Crystal  Space group  Case  Method  Result
K2LiCu6As3S12  I-42m  -  ML-r2SCAN+rVV10  average LTC at 300 K excluding isotope scattering, from r2SCAN Boltzmann transport calculations 0.8 W/(m K)
K$_{2}$Na$_{2}$ZnSi$_{2}$F$_{14}$  P1  300 K  ML-r2SCAN  lattice thermal conductivity κ$_{pure}$ of isotopically pure material 0.9 W/(m K)
Sr$_{2}$MgRhO$_{6}$  I4/m  300 K  ML-r2SCAN  lattice thermal conductivity κ$_{pure}$ of isotopically pure material 2.6 W/(m K)
Hg$_{3}$TeSe$_{2}$  C2  300 K  ML-r2SCAN  lattice thermal conductivity κ$_{pure}$ of isotopically pure material 0.6 W/(m K)
CsRb$_{3}$Tm$_{4}$Co$_{4}$Se$_{12}$  R3m  300 K  ML-r2SCAN+rVV10  lattice thermal conductivity κ$_{pure}$ of isotopically pure material 1.2 W/(m K)
MgNbAsPdO$_{8}$  P312  300 K  ML-r2SCAN  lattice thermal conductivity κ$_{pure}$ of isotopically pure material 8 W/(m K)
CsRbCd$_{2}$Al$_{2}$Te$_{6}$  C2/c  temperature: 300  ML-r2SCAN  average LTC at 300 K excluding isotope scattering, from r2SCAN Boltzmann transport calculations 0.29 W/(m K)
CaGa$_{2}$Ge$_{5}$S$_{6}$O$_{32}$  P$\bar{6}$m2  -  ML-r2SCAN  average LTC at 300 K excluding isotope scattering, from r2SCAN Boltzmann transport calculations 2.0 W/(m K)
AlAgBi3S5O2  Pna21  at 300 K  ML-r2SCAN  lattice thermal conductivity κ$_{pure}$ of isotopically pure material 0.8 W/(m K)
Ag$_{4}$Bi$_{2}$O$_{5}$  Pnna  -  ML-r2SCAN  average LTC at 300 K excluding isotope scattering, from r2SCAN Boltzmann transport calculations 0.9 W/(m K)
Ba$_{2}$CeThAs$_{4}$  Imma  300 K  ML-r2SCAN+rVV10  lattice thermal conductivity κ$_{pure}$ of isotopically pure material 6 W/(m K)
Na$_{3}$InP$_{2}$  P2$_{1}$/c  300 K  ML-r2SCAN  lattice thermal conductivity κ$_{pure}$ of isotopically pure material 0.9 W/(m K)
NiGeP$_{2}$O$_{7}$  C2  300 K  ML-r2SCAN+U  lattice thermal conductivity κ$_{pure}$ of isotopically pure material 1.6 W/(m K)
Mg2CdSe3  Imm2  at 300 K  ML-r2SCAN+rVV10  lattice thermal conductivity κ$_{pure}$ of isotopically pure material 8 W/(m K)
TaTe$_{2}$Cl$_{2}$  P$\bar{1}$  -  ML-r2SCAN+rVV10  average LTC at 300 K excluding isotope scattering, from r2SCAN Boltzmann transport calculations 4 W/(m K)
NaBi$_{2}$FeO$_{6}$  R3  300 K  ML-r2SCAN+U  lattice thermal conductivity κ$_{pure}$ of isotopically pure material 2.9 W/(m K)
NaSrFeF$_{6}$  P2$_{1}$2$_{1}$2$_{1}$  300 K  ML-r2SCAN+U  lattice thermal conductivity κ$_{pure}$ of isotopically pure material 1.0 W/(m K)
Cs$_{3}$MgTlS$_{4}$  Pnnm  temperature: 300  ML-r2SCAN+rVV10  average LTC at 300 K excluding isotope scattering, from r2SCAN Boltzmann transport calculations 0.5 W/(m K)
Sr$_{3}$Zn$_{2}$Se$_{4}$  C2/m  300 K  ML-r2SCAN  lattice thermal conductivity κ$_{pure}$ of isotopically pure material 2.4 W/(m K)
CaMnSiO$_{6}$  P312  300 K  ML-r2SCAN  lattice thermal conductivity κ$_{pure}$ of isotopically pure material 8 W/(m K)
Sr$_{3}$Y$_{2}$P$_{4}$  Pnma  temperature: 300  ML-r2SCAN  average LTC at 300 K excluding isotope scattering, from r2SCAN Boltzmann transport calculations 1.9 W/(m K)
K$_{5}$InTe$_{4}$  Pbca  temperature: 300  ML-r2SCAN+rVV10  average LTC at 300 K excluding isotope scattering, from r2SCAN Boltzmann transport calculations 0.3 W/(m K)
Fe$_{2}$Ni$_{3}$Bi$_{3}$RuO$_{18}$  Cc  300 K  ML-r2SCAN  lattice thermal conductivity κ$_{pure}$ of isotopically pure material 4 W/(m K)
LiScTe$_{2}$  C2/m  -  ML-r2SCAN  average LTC at 300 K excluding isotope scattering, from r2SCAN Boltzmann transport calculations 2.1 W/(m K)
Ba$_{4}$Ti$_{7}$Ni$_{3}$O$_{21}$  C2/m  300 K  ML-r2SCAN+U  lattice thermal conductivity κ$_{pure}$ of isotopically pure material 3 W/(m K)
Cd$_{2}$Ti$_{3}$O$_{8}$  Pmc2$_{1}$  300 K  ML-r2SCAN  lattice thermal conductivity κ$_{pure}$ of isotopically pure material 2.6 W/(m K)
BaCu(TeO$_{3}$)$_{2}$  C2/c  -  ML-r2SCAN  average LTC at 300 K excluding isotope scattering, from r2SCAN Boltzmann transport calculations 1.6 W/(m K)
SD-Li$_{2}$PO$_{2}$N  -  300 K  ML-r2SCAN  lattice thermal conductivity κ$_{pure}$ of isotopically pure material 19 W/(m K)
GeSe  I4/m  300 K  ML-r2SCAN+rVV10  lattice thermal conductivity κ$_{pure}$ of isotopically pure material 3.1 W/(m K)
Bi3SbSn2Te8  C2/m  at 300 K  ML-r2SCAN+rVV10  lattice thermal conductivity κ$_{pure}$ of isotopically pure material 1.0 W/(m K)
BaB$_{2}$S$_{4}$  P2$_{1}$/c  300 K  ML-r2SCAN  lattice thermal conductivity κ$_{pure}$ of isotopically pure material 2.3 W/(m K)
KAgCdSe$_{2}$  Cmme  300 K  ML-r2SCAN+rVV10  lattice thermal conductivity κ$_{pure}$ of isotopically pure material 0.5 W/(m K)